Read every value below as a machine-learned estimate of what the stated method would give, not as a calculation or measurement. Some random noise has been added.

The total cluster binding energy obtained with estimated HSE06 hybrid DFT for a dopant-vacancy complex of composition Se2AlV in Si (remark: all defects neutral) is 6.9 eV.
Our estimated HSE06 hybrid DFT estimate of the complex binding energy for neutral defects (energy released on pairing) for a pair made of a Cl interstitial defect and a Ni interstitial defect in silicon is 0.7 eV.
If you need the interstitial-to-cluster binding energy for the complex formed when an interstitial Al atom joins a single N2V defect in diamond cubic Si (remark: all defects neutral), estimated HSE06 hybrid DFT gives about 3.9 eV.
For the complex binding energy (positive = bound) for neutral pair from neutral constituents for a defect pair of Nb substituting for Si and N substituting for Ge in zinc-blende Si$_{0.5}$Ge$_{0.5}$ (long-range-ordered alloy), the estimated HSE06 hybrid DFT value is 2.9 eV.
Estimated HSE06 hybrid DFT puts the pairing energy (> 0 is attractive) for neutral pair from neutral constituents for Mg on Ge's site next to Mn on Ge's site in diamond-cubic Ge (Fd-3m) at 0.9 eV.
In the estimated HSE06 hybrid DFT description of interstitial Ag next to interstitial Sc in diamond cubic Si (Fd-3m), the E$_{b}$ (positive = bound) for neutral defects is 1.0 eV.
For the sodium–oxygen complex (Na_Ge–O_i) in zinc-blende Si0.5Ge0.5 (an ordered alloy), the binding energy (positive if they attract) (between neutral defects) at the estimated HSE06 hybrid DFT level of theory is 1.8 eV.
The estimated HSE06 hybrid DFT interstitial trapping energy for interstitial Ag bound to a complex of one vacancy and four As on adjoining lattice sites in diamond cubic Si (Fd-3m) (remark: all defects neutral) is 3.3 eV.
For reference, the estimated HSE06 hybrid DFT binding energy (positive if they attract) (between neutral defects) for the Sn$_\text{Ge}$-Hf$_\text{i}$ complex in Ge is 0.3 eV.
The E_bind for neutral pair from neutral constituents (energy cost of separating the pair) for a defect pair of Ba on a lattice site and Sn on a lattice site in germanium, according to estimated HSE06 hybrid DFT, is -0.1 eV.
For reference, the estimated HSE06 hybrid DFT E_b (neutral pair from neutral constituents, > 0 is attractive) for the Bi_Si–Hf_Si center in Si is 1.2 eV.
For a system consisting of oxygen at an interstitial site neighboring a substitutional strontium atom in silicon-I, the estimated HSE06 hybrid DFT E$_{bind}$ for neutral pair from neutral constituents (positive if bound) is about 1.4 eV.
The entry for the (Cuᵢ–Ag_Ge) defect complex in α-Ge records the estimated HSE06 hybrid DFT Eb for neutral pair from neutral constituents (isolated defects minus complex) as 1.23 eV.
